Neural-network predictions for real and hypothetical materials

ML-r2SCAN+rVV10 run on CsO(011) on ZnSiAs2(110) finished: dipole potential step across the interface = -2.45 eV
ML-r2SCAN shifted to the HSE06 gap run on BaTi(VO4)2 [P-3m1] finished: optical anisotropy Δn in the long-wavelength limit = 0.034
ML-r²SCAN run on CuNb2Sn6 [Cmmm] finished: R(650 nm) = 56.8 %
ML-r²SCAN run on Al4Pt3RuZr2 [P-4m2] finished: T_Debye = 301 K
ML-r²SCAN run on MgZnGa9W [R-3m] finished: ratio of absorption cross-section to particle volume for a small sphere suspended in water at wavelengths of 400 to 700 nm = 7.41 μm²/μm³
ML-r²SCAN run on IrRh4Ti3 [P23] finished: interband imaginary permittivity ε″ at 2 eV = 32.5
ML-r²SCAN run on BO8Sr4Ta [Cmmm] finished: hole DOS mass m_dh = 4.7 m₀
ML-r2SCAN shifted to the HSE06 gap run on O3PtTe [I41/a] finished: optical anisotropy Δn in the long-wavelength limit = 0.136